Estimated by a model fitted to DFT

## rhombohedral LaAlO3, 1NN complex of Ca substituting for La with the Ti-on-La substitution
ML-estimated HSE06 results
complex binding energy for total charge +2: 0.21 eV

## monoclinic HfO2, W in interstitial configuration in the +4 charge state
ML-estimated HSE06 results
kinetic barrier to long-range diffusion: 2.64 eV